β-hafnium nitride iodide / ML-r2SCAN+rVV10 shifted to the HSE06 gap / long-wavelength refractive index 2.5
Na3SeS2 (P-62m, #189) / ML-r2SCAN+rVV10 shifted to the HSE06 gap / long-wavelength refractive index 2.0
potassium gadolinium actinium telluride K3GdAc2Te6 (C2/m, #12) / ML-r2SCAN shifted to the HSE06 gap+SOC / long-wavelength refractive index 2.4
Er3B9Sb4O28 (Cmcm) / ML-r2SCAN shifted to the HSE06 gap / long-wavelength refractive index 1.8
lanthanum silver tin telluride LaAgSn2Te4 (P2/m, #10) / ML-r2SCAN+rVV10 shifted to the HSE06 gap / long-wavelength refractive index 4.0
Rh2YInO6 (Fm-3m) / ML-r2SCAN+U shifted to the HSE06 gap / long-wavelength refractive index 2.5
Cs2BaPaSe4 (Cc) / ML-r2SCAN+rVV10 shifted to the HSE06 gap / long-wavelength refractive index 2.1
K2NbBr4Cl2 (C2/m) / ML-r2SCAN+rVV10 shifted to the HSE06 gap / long-wavelength refractive index 1.9
NiAs2O6 (C2/c, #15) / ML-r2SCAN+U shifted to the HSE06 gap / long-wavelength refractive index 1.8
Nb3La4Ba2Si6O24 (Fm-3m, #225) / ML-r2SCAN+U shifted to the HSE06 gap / long-wavelength refractive index 2.1
KMnCrF6 (P321) / ML-r2SCAN+U shifted to the HSE06 gap / long-wavelength refractive index 1.46
calcium magnesium silicide (CaMgSi) (Pnma, #62) / ML-r2SCAN shifted to the HSE06 gap / long-wavelength refractive index 4.1
NaK3Si3Se8 (P4/nbm, #125) / ML-r2SCAN+rVV10 shifted to the HSE06 gap / long-wavelength refractive index 2.2
C3H3BeN2O3S (P2_1/c, #14) / ML-r2SCAN+rVV10 shifted to the HSE06 gap / long-wavelength refractive index 1.7
CoH6P3O6 (P2_1/c, #14) / ML-r2SCAN+rVV10 shifted to the HSE06 gap / long-wavelength refractive index 1.6
KLuZn2F8 (I422) / ML-r2SCAN shifted to the HSE06 gap / long-wavelength refractive index 1.47
C12H12Pd2N2O10 (P-1, #2) / ML-r2SCAN+rVV10 shifted to the HSE06 gap / long-wavelength refractive index 1.8
SeCl3 (C2/m, #12) / ML-r2SCAN+rVV10 shifted to the HSE06 gap / long-wavelength refractive index 2.3
Be6H4Cl2OsN2 (Pnma) / ML-r2SCAN+rVV10 shifted to the HSE06 gap / long-wavelength refractive index 2.0
hafnium(IV) fluoride (HfF4) (P2_1/c, #14) / ML-r2SCAN shifted to the HSE06 gap / long-wavelength refractive index 1.59
lithium scandium silver telluride Li3Sc2Ag3Te6 (R-3, #148) / ML-r2SCAN+rVV10 shifted to the HSE06 gap / long-wavelength refractive index 3.0
K8Tl6Ge3Pb3Cl26 (P4_2/m, #84) / ML-r2SCAN+rVV10 shifted to the HSE06 gap / long-wavelength refractive index 2.0
Nb2CaNaO6F (P2_1/m, #11) / ML-r2SCAN shifted to the HSE06 gap / long-wavelength refractive index 2.0
Cs3KS2 (P-4m2) / ML-r2SCAN+rVV10 shifted to the HSE06 gap / long-wavelength refractive index 1.9
C3H9AlBr3P (P2_1/m, #11) / ML-r2SCAN+rVV10 shifted to the HSE06 gap / long-wavelength refractive index 1.7
Er6La3Ra6Sb13O42 (R-3, #148) / ML-r2SCAN shifted to the HSE06 gap / long-wavelength refractive index 2.1
NaTcCl5 (C2/c) / ML-r2SCAN+rVV10 shifted to the HSE06 gap / long-wavelength refractive index 2.0
Rb3Mg2CdCl9 (P-3m1) / ML-r2SCAN+rVV10 shifted to the HSE06 gap / long-wavelength refractive index 1.7
calcium magnesium selenide Ca3MgSe4 (P4/mmm, #123) / ML-r2SCAN+rVV10 shifted to the HSE06 gap / long-wavelength refractive index 2.3
C4H12AgNS5 (Cc, #9) / ML-r2SCAN+rVV10 shifted to the HSE06 gap / long-wavelength refractive index 2.0
RbInC2O6 (R-3, #148) / ML-r2SCAN shifted to the HSE06 gap / long-wavelength refractive index 1.6
sodium manganese sulfide Na2MnS2 (Ibam, #72) / ML-r2SCAN+rVV10 shifted to the HSE06 gap / long-wavelength refractive index 2.0